Estimates, from a fitted model

For each compound: ML-estimated fundamental band gap [eV]; ML-estimated Debye temperature θ_D [kelvins]; ML-estimated volume per atom [Å³]; ML-estimated formation energy [eV/atom]; ML-estimated bulk modulus K [GPa]
O4PrRb, 3.48 256 17.13 -2.12 44
B0.93Ga0.07As0.56Sb0.44, 1.47 518 16.10 0.03 120
ordered Cd0.5Hg0.5Cu2S4Sn, 1.04 251 21.2 -0.45 66
Br2FeIn2N2, 1.87 220 20.5 -0.47 44
As2Cu2S5, 1.63 270 20.3 -0.20 38
NbS4Y, 1.64 298 21.7 -1.56 73
EuPSe4Tl, 1.82 149 28.7 -0.89 24
K2Pb2Se6Zn, 1.43 147 29.7 -0.71 20